# Machine-learning estimates for materials that may not exist

junction between β-(AlxGa1−x)2O3 (x = 0.375) and β-Al0.5In0.25Ga1.25O3 on a (010) β-Al0.5Ga1.5O3 substrate by an ML model of a dielectric-dependent hybrid + spin-orbit coupling (remark: this method failed a lab check) → hole barrier from the first layer into the second -0.1 eV
K2Ti2S5 (space group #1) by ML-HSE06 → electronic permittivity 5.6
Ti4AlN2 (space group #63), neutral vacancy on the N sublattice (VN), N-rich conditions by ML-r²SCAN → formation energy 4.4 eV
Rb2KBP2 (space group P31c), at 300 K by ML-r2SCAN+rVV10 → isotopically pure lattice thermal conductivity 0.7 W/(m K)